Surrogate-model predictions

At the ML-predicted HSE06 level, Zr on the Hf sublattice in the first coordination shell of a single Re atom replacing Hf in monoclinic HfO2 shows an energy gain upon Re_Hf(-2) + Zr_Hf(-1) → Re_Hf–Zr_Hf(-3) of -0.01 eV.
According to ML-estimated HSE06, the nearest-neighbour pair of one C atom in an interstitial position and the Se_N substitutional defect in wurtzite GaN has a charge-neutral pair binding energy of 0.8 eV.
According to estimated HSE06, boron replacing a germanium atom paired with interstitial fluorine in germanium has a neutral binding energy of 0.96 eV.
According to ML-estimated HSE06, Se replacing an O atom next to an extra, interstitial F atom in β-Ga2O3 has a stabilization energy of the pair in Se_O(0) + F_i(-1) → Se_O–F_i(-1) of 0.26 eV.
At the estimated HSE06 level, the 1NN complex of one Re atom in place of a host Zr atom with substitutional C on the O site in monoclinic ZrO2 shows a binding energy for E_F pinned at the host's own trapped hole's level of -3.98 eV.
At the ML-HSE06 level, the 1NN complex of a vacancy on the Si sublattice with Ta at a site normally held by Si in silicon shows a stabilization energy of the pair in Ta_Si(+1) + v_Si(-2) → Ta_Si–v_Si(-1) of 2.42 eV.
According to surrogate HSE06, the nearest-neighbour pair of Mo occupying one Ti site and the Mn_i defect in anatase TiO2 has a reaction energy gain for Mo_Ti(+2) + Mn_i(+4) → Mo_Ti–Mn_i(+6) of -0.74 eV.
At the surrogate HSE06 level, interstitial Cu next to interstitial N in 4H-SiC shows a binding energy of the +1 complex of 0.87 eV.